Estimated by a model fitted to DFT

| Compound | Symmetry | System | Functional | Binding energy Eb (> 0 is attractive) for Fermi level in the middle of the gap [eV] |
|---|---|---|---|---|
| 4H-SiC | P63mc | Al on Si's site next to Sn on Si's site | estimated HSE | -0.04 |